Source of all values: a machine-learned model estimating the named method's output, not calculations or measurements. Some random noise has been added.

Estimated interstitial detachment energy (cost of moving the added interstitial far from the cluster, all species neutral) for one Zr atom in an interstitial position attached to a dopant-vacancy complex of composition In2V in Ge (ML-estimated HSE06): 2.3 eV.
The ML-estimated HSE06 binding energy of the added interstitial for a cluster of four N substituted next to a vacancy in silicon with the N_i defect attached (remark: all defects neutral) is 1.77 eV.
Here the segregation energy for the Sc_i defect at the junction of EuSi2 and Si(001) (remark: an idealized interface) is given by ML-estimated r2SCAN as -2.15 eV.
Based on ML-estimated HSE06, the association energy (energy released on pairing, with all species neutral) for the 1NN complex of one Mn atom in an interstitial position with Au at a site normally held by Ti in tetragonal SrTiO3 is estimated at 5.5 eV.
With exchange and correlation described by ML-estimated HSE06, the pairing energy (isolated neutral defects minus neutral pair, positive if bound) for the Mo_i defect next to an extra Al atom between lattice sites in zinc-blende CdTe is 1.7 eV.
ML-estimated HSE06 binding energy (cost of moving the two defects far apart, all species neutral) for the 1NN complex of vanadium at an interstitial site with Al substituting for Ge in Ge: about 1.4 eV.
We report the ML-estimated HSE06 pairing energy (isolated neutral defects minus neutral pair, positive if bound) for the nearest-neighbour pair of H at an interstitial site and Bi occupying one Ga site in zinc-blende GaSb as 0.8 eV.
The ML-estimated HSE06 value of the total association energy (energy released when the vacancy and all dopants come together, all species neutral) for the vacancy-centred SnTeV cluster in Ge (Fd-3m) is 3.0 eV.
For the Rh(111)/δ-MoN-type MoN(10-11) boundary decorated with 0.90 ML of S (remark: this method has passed no lab check, and failed one on pairs that react), ML-estimated r2SCAN+rVV10 gives the relaxed adhesion energy (work per area to split the interface, minimized over which surface keeps the impurity) as 2.5 J/m2.
The complex binding energy (sum of the two neutral formation energies minus that of the neutral pair) that ML-estimated HSE06 assigns to the 1NN complex of Au at a site normally held by Te with In occupying one Te site in monolayer MoTe2 is 0.8 eV.
For a complex of Mg occupying one Ga site and the Bi-on-Sb substitution at nearest-neighbour separation in GaSb, ML-estimated HSE06 gives the binding energy (energy released when two neutral defects form a neutral pair) as 0.1 eV.
